Properties predicted by machine learning (not first-principles results)

When hexagonal NbCuS2 (space group P63/mmc, No. 194) is calculated with ML-r2SCAN, the minimum lattice thermal conductivity κ_min is 0.92 W/(m·K).

We ran ML-r2SCAN on tetragonal AuPt4Ru3Y16 (space group I41/amd, No. 141) (remark: probably metallic, and in good metals electrons carry most of the heat) and found that its minimum lattice thermal conductivity κ_min is 0.477 W/(m·K).

When orthorhombic PdBa3 (space group Pnma, No. 62) is calculated with ML-r2SCAN (remark: probably metallic, and in good metals electrons carry most of the heat), the minimum lattice thermal conductivity κ_min is 0.200 W/(m·K).

We ran ML-r2SCAN on orthorhombic RuMn5 (space group Cmmm, No. 65) (remark: probably metallic, and in good metals electrons carry most of the heat) and found that its minimum lattice thermal conductivity κ_min is 1.03 W/(m·K).

We ran ML-r2SCAN on tetragonal Ga5Mg2Sc (space group I4/mmm, No. 139) (remark: probably metallic, and in good metals electrons carry most of the heat) and found that its minimum lattice thermal conductivity κ_min is 0.782 W/(m·K).

When tetragonal Al4Ru5Ti (space group P4/mmm, No. 123) is calculated with ML-r2SCAN (remark: probably metallic, and in good metals electrons carry most of the heat), the minimum lattice thermal conductivity κ_min is 1.41 W/(m·K).

When Mg6PdSn (space group I4/mmm) is calculated with ML-r2SCAN (remark: probably metallic, and in good metals electrons carry most of the heat), the minimum lattice thermal conductivity κ_min is 0.709 W/(m·K).

When hexagonal AgMnN (space group P-62m, No. 189) is calculated with ML-r2SCAN (remark: probably metallic, and in good metals electrons carry most of the heat), the minimum lattice thermal conductivity κ_min is 0.97 W/(m·K).

When tetragonal Ga2Ni2Zr (space group I4/mmm, No. 139) is calculated with ML-r2SCAN (remark: probably metallic, and in good metals electrons carry most of the heat), the minimum lattice thermal conductivity κ_min is 0.94 W/(m·K).

We ran ML-r2SCAN on triclinic TlY6Si2S14 (space group P1, No. 1) and found that its minimum lattice thermal conductivity κ_min is 0.722 W/(m·K).

When orthorhombic Ga8Pt2V3 (space group Cmmm, No. 65) is calculated with ML-r2SCAN (remark: probably metallic, and in good metals electrons carry most of the heat), the minimum lattice thermal conductivity κ_min is 0.88 W/(m·K).

We ran ML-r2SCAN on orthorhombic BaAlSiPdRh (space group Fddd, No. 70) (remark: probably metallic, and in good metals electrons carry most of the heat) and found that its minimum lattice thermal conductivity κ_min is 0.623 W/(m·K).

When rhombohedral Zn3Y2Th2 (space group R-3m, No. 166) is calculated with ML-r2SCAN (remark: probably metallic, and in good metals electrons carry most of the heat), the minimum lattice thermal conductivity κ_min is 0.496 W/(m·K).

When Ir3Al4 (space group R-3m) is calculated with ML-r2SCAN (remark: probably metallic, and in good metals electrons carry most of the heat), the minimum lattice thermal conductivity κ_min is 1.00 W/(m·K).

We ran ML-r2SCAN on Ba7Y (space group Fm-3m) (remark: probably metallic, and in good metals electrons carry most of the heat) and found that its minimum lattice thermal conductivity κ_min is 0.200 W/(m·K).

When Ba12FeCu9Pd5 (space group P-3m1) is calculated with ML-r2SCAN (remark: probably metallic, and in good metals electrons carry most of the heat), the minimum lattice thermal conductivity κ_min is 0.333 W/(m·K).

When tetragonal CrCuSr2O3S (space group P4/nmm, No. 129) is calculated with ML-r2SCAN, the minimum lattice thermal conductivity κ_min is 1.20 W/(m·K).

We ran ML-r2SCAN on monoclinic Al2SiO5 (space group C2/c, No. 15) and found that its minimum lattice thermal conductivity κ_min is 2.94 W/(m·K).

When rhombohedral CuFe3I6O24 (space group R3, No. 146) is calculated with ML-r2SCAN, the minimum lattice thermal conductivity κ_min is 0.85 W/(m·K).

We ran ML-r2SCAN on monoclinic TlPd5 (space group C2/m, No. 12) (remark: probably metallic, and in good metals electrons carry most of the heat) and found that its minimum lattice thermal conductivity κ_min is 0.668 W/(m·K).

We ran ML-r²SCAN+rVV10 on rhombohedral BiLaSe2 (space group R-3m, No. 166) (remark: probably metallic, and in good metals electrons carry most of the heat) and found that its minimum lattice thermal conductivity κ_min is 0.322 W/(m·K).

When orthorhombic Tm3GeC (space group Cmcm, No. 63) is calculated with ML-r2SCAN (remark: probably metallic, and in good metals electrons carry most of the heat), the minimum lattice thermal conductivity κ_min is 0.694 W/(m·K).

When rhombohedral Au3Ag8In2ZnHf (space group R3m, No. 160) is calculated with ML-r2SCAN (remark: probably metallic, and in good metals electrons carry most of the heat), the minimum lattice thermal conductivity κ_min is 0.514 W/(m·K).

We ran ML-r2SCAN on tetragonal Si2V5 (space group I4/mmm, No. 139) (remark: probably metallic, and in good metals electrons carry most of the heat) and found that its minimum lattice thermal conductivity κ_min is 1.52 W/(m·K).

When Sc3ZrC3 (space group I-43m) is calculated with ML-r2SCAN (remark: probably metallic, and in good metals electrons carry most of the heat), the minimum lattice thermal conductivity κ_min is 1.62 W/(m·K).

When tetragonal CuSrF4 (space group I4/mcm, No. 140) is calculated with ML-r²SCAN+U, the minimum lattice thermal conductivity κ_min is 0.96 W/(m·K).

We ran ML-r2SCAN on Ba2Pt6GaSn (space group C2/m) (remark: probably metallic, and in good metals electrons carry most of the heat) and found that its minimum lattice thermal conductivity κ_min is 0.453 W/(m·K).

When K3LaCl6 (space group P42/m) is calculated with ML-r²SCAN+rVV10, the minimum lattice thermal conductivity κ_min is 0.441 W/(m·K).

We ran ML-r2SCAN on tetragonal TaGeBi (space group P4/nmm, No. 129) (remark: probably metallic, and in good metals electrons carry most of the heat) and found that its minimum lattice thermal conductivity κ_min is 0.602 W/(m·K).

When Ca2Ni4PdP3 (space group P-4m2) is calculated with ML-r2SCAN (remark: probably metallic, and in good metals electrons carry most of the heat), the minimum lattice thermal conductivity κ_min is 1.06 W/(m·K).

We ran ML-r²SCAN+rVV10 on orthorhombic InYSr2S5 (space group Cmc21, No. 36) and found that its minimum lattice thermal conductivity κ_min is 0.634 W/(m·K).

When hexagonal Ni3ZnZr3Si2 (space group P-62m, No. 189) is calculated with ML-r2SCAN (remark: probably metallic, and in good metals electrons carry most of the heat), the minimum lattice thermal conductivity κ_min is 1.15 W/(m·K).